Wherever a method is named below, the value is a machine-learned estimate of what it would give, not a calculation or measurement. Some random noise has been added.

The short answer is that the estimated r2SCAN best-site segregation energy for the Cd/Si(111) heterointerface hosting one In atom in place of a host Si atom (remark: an idealized interface) is -1.5 eV.
The estimated r2SCAN number for the segregation energy (minimum dopant energy over interface sites minus its energy within the semiconductor) of the Cu/Si(111) heterointerface hosting one Ni atom in an interstitial position (remark: an idealized interface) is -1.37 eV.
For a system consisting of a-La$_{2}$O$_{3}$ on Ge(100) with the Zn interstitial at the interface (remark: an idealized interface; a learned potential made the glass), the estimated r2SCAN best-site segregation energy (interface minus semiconductor interior) is -2.1 eV.
If you need the best-site segregation energy for substitutional B at the interface between SrGe (relaxed from COD 2311053) and Si(110) (remark: an idealized interface), estimated r2SCAN gives -0.1 eV.
If estimated r2SCAN is used for the GdSi (FeB type)/SiGe(110) heterointerface hosting Sn substituting for Si (remark: an idealized interface), the resulting energy of segregation (dopant at the optimal interface site minus dopant in the semiconductor) is about -0.1 eV.
